Estimated by a model fitted to DFT

Compound; Symmetry; Case; Functional; Result
BN; P63/mmc; Pd interstitial, q = +2, hexagonal; estimated r2SCAN; migration energy 0.55 eV
ZrN; Fm-3m; sulfur migration by the vacancy mechanism, rock-salt, on Zr's site, paired with a vacancy of Zr; surrogate r2SCAN; migration barrier 4.18 eV